Source of all values: a machine-learned model estimating the named method's output, not calculations or measurements. Some random noise has been added.

The pair stabilization energy (energy saved by combining two neutral defects into a neutral complex) obtained with ML-HSE06 for the first-neighbour pair formed by a single Li interstitial and Se on the As sublattice in GaAs (F-43m) is 0.3 eV.
Checked the ML-HSE06 pair binding energy (neutral charge states, negative if unbound) for the first-neighbour pair formed by the W_Zn substitutional defect and interstitial Mn in InGaZnO4 (P2/m) and got about 0.9 eV.
For a pair of adjacent defects in litharge-type SnO comprising substitutional S on the O site and a single Fe atom replacing Sn, the ML-HSE06 defect binding energy (pair and separate parts all uncharged, positive means bound) is 1.0 eV.
Using ML-HSE06, we find that the neutral-state binding energy for the 1NN complex of Ru at an interstitial site with C substituting for Sr in tetragonal SrTiO3 is 3.5 eV.
For the first-neighbour pair formed by an extra F atom between lattice sites and one Hf atom in an interstitial position in ZrSiO4 (I41/amd), the pair dissociation energy (energy needed to split the neutral pair into isolated neutral defects) expected from ML-HSE06 is 6.3 eV.
With ML-HSE06, the association energy (energy released on pairing, with all species neutral) for a defect pair in hafnon, HfSiO4 with an extra F atom between lattice sites next to Pt occupying one Si site is 2.2 eV.
As for a single Ta interstitial and an extra Cu atom between lattice sites on neighbouring sites in hafnon, HfSiO4 (remark: all defects neutral), the binding energy with ML-HSE06 comes out at -0.3 eV.
ML-HSE06 predicts the association energy (energy released on pairing, with all species neutral) for one Ru atom in place of a host Si atom and Al on the Si sublattice on neighbouring sites in Si2N2O to be 1.8 eV.
In the case of an interstitial Cl atom directly beside the Hf_i defect in cuprite Cu2O, the defect binding energy (pair and separate parts all uncharged, positive means bound) from ML-HSE06 is 2.2 eV.
The pairing energy (isolated neutral defects minus neutral pair, positive if bound) obtained with ML-HSE06 for Si3N4 with the La-on-Si substitution sitting right next to the Ta_i defect is about 6.9 eV.
